# Neural-network predictions for possibly hypothetical materials (not simulated directly)

Compound & Symmetry & Functional & Remark & Result \\
\hline
orthorhombic MgAl2Te4 & Imma, #74 & ML-HSE06 & - & predicted band-gap energy 0.85 eV \\
junction between Y0.5Bi0.5ScO3 and SrZrO3 grown on KTaO3(001) & - & an ML model of a dielectric-dependent hybrid + SOC & this method failed a lab check & CBO (SrZrO3 − Y0.5Bi0.5ScO3) 0.33 eV \\